Machine-learning estimates, not calculations

| compound | method | remark | work of separation [J/m²] |
|---|---|---|---|
| Cu2ZnSiTe4(001) [I-42m]/SrSnO3(010) [Pnma] stack | estimated r2SCAN+rVV10 | - | 0.92 |
| cubic perovskite-structured KTaO3(110) with a TiAl(101) overlayer | estimated r2SCAN+rVV10 | this method failed a lab check: a work of adhesion's change between two substrates | 1.62 |
| Ta2N(0001) [P-31m]/CaTe(100) [Fm-3m] stack | estimated r2SCAN+rVV10 | this method failed a lab check: work of separation | 1.61 |
| MgPd(110) [Pm-3m]/Ti5Si4(001) [P41212] stack | estimated r2SCAN+rVV10 | - | 2.39 |
| Pm-3m HoHg(110) on Fm-3m LiCl(100) | estimated r2SCAN+rVV10 | this method failed a lab check: work of separation | 0.56 |
| Fm-3m Cu(100) on Pm-3m HoTl(110) | estimated r2SCAN+rVV10 | - | 2.68 |
| Fddd TiSi2(010) on P63/mmc Ru(0001) | estimated r2SCAN+rVV10 | - | 4.6 |
| Al-terminated 211 MAX-structured Nb2AlC(0001) with a Sr(001) overlayer | estimated r2SCAN+rVV10 | this method has passed no lab check, and failed one on pairs that react | 1.55 |
| Tm(10-10) [P63/mmc]/VTc(100) [Pm-3m] stack | estimated r2SCAN+rVV10 | - | 3.91 |
| IrSi(010) [Pnma]/Ta3AlC2(0001) [P63/mmc] stack | estimated r2SCAN+rVV10 | - | 5.07 |
| TiO2(101) [I41/amd]/MgNb2O6(100) [Pbcn] stack | estimated r2SCAN+rVV10 | - | 0.98 |
| YAg(110) [Pm-3m]/Zr3O(10-11) [R-3c] stack | estimated r2SCAN+rVV10 | - | 2.63 |
| Mo2N(001) [I41/amd]/ThGe(100) [Fm-3m] stack | estimated r2SCAN+rVV10 | - | 3.64 |
| Ti9Se2(100) [Pbam]/FeNi3(110) [Pm-3m] stack | estimated r2SCAN+rVV10 | - | 4.99 |
| Hf-terminated orthorhombic perovskite-structured SrHfO3(010) with a CuZn(110) overlayer | estimated r2SCAN+rVV10 | this method failed a lab check: a work of adhesion's change between two substrates | 1.13 |
| P21/c MoO2(10-1) on I4/mcm Nb5Ge3(101) | estimated r2SCAN+rVV10 | - | 2.95 |
| SnO2(100) [P42/mnm]/CaPtO3(010) [Cmcm] stack | estimated r2SCAN+rVV10 | - | 1.65 |
| YRh2(110) [Fd-3m]/TiO2(101) [I41/amd] stack | estimated r2SCAN+rVV10 | this method failed a lab check: work of separation | 1.93 |
| PdHg(101) [P4/mmm]/PbS(100) [Fm-3m] stack | estimated r2SCAN+rVV10 | this method failed a lab check: work of separation | 0.93 |
| R-3c IrF3(10-11) on Fm-3m CaO(100) | estimated r2SCAN+rVV10 | - | 1.75 |
| I41md NbP(001) on Fd-3m SrPd2(111) | estimated r2SCAN+rVV10 | - | 2.34 |
| V3Sb(111) [Pm-3n]/PtTe(0001) [R-3m] stack | estimated r2SCAN+rVV10 | - | 2.45 |
| Fm-3m TaC(100) on Fm-3m NaBr(100) | estimated r2SCAN+rVV10 | this method failed a lab check: work of separation | 0.43 |
| Ge2ON2(110) [Cmc21]/Y2MoO6(010) [C2/c] stack | estimated r2SCAN+rVV10 | - | 1.87 |